Crystal, Space group, Case, Theory, Remark, Result
Fe2 Mn3 Pd3 Pt6, Immm, -, ML-HSE, -, estimated E_g 0.00 eV
K2Sc2SnO6, C2/m, -, ML-r²SCAN, -, conduction-band effective mass 0.68 m0
Al₀.₁₈₇₅Ga₀.₈₁₂₅As₀.₈₇₅P₀.₁₂₅/AlAs₀.₆₈₇₅P₀.₃₁₂₅ heterostructure on GaAs₀.₁₈₇₅P₀.₈₁₂₅(001), -, -, ML-HSE06 with spin–orbit coupling, this method failed a lab check, CBM of AlAs₀.₆₈₇₅P₀.₃₁₂₅ relative to Al₀.₁₈₇₅Ga₀.₈₁₂₅As₀.₈₇₅P₀.₁₂₅ -0.50 eV
N1 Si1 Sr1, P4₂/mmc, (104) surface, ML-GGA-PBEsol, -, surface energy σ 0.70 J/m^2
amorphous (TiO₂)₀.₈₃(HfO₂)₀.₁₇, -, -, ML-r²SCAN, a learned potential made the glass, total dielectric constant (electronic + ionic) 29.1
a-Al₂O₃ with a largely disordered Tl₃Ni overlayer, -, -, ML-r²SCAN, a learned potential made the glass; this method failed a lab check, effective workfunction Φ_eff 3.79 eV
HfCoNiGe, P-3m1, -, ML-r²SCAN, -, enthalpy of formation -0.49 eV atom⁻¹
InCuSb2Pd12, Pmm2, -, ML-r²SCAN, -, rigidity modulus 46.6 GPa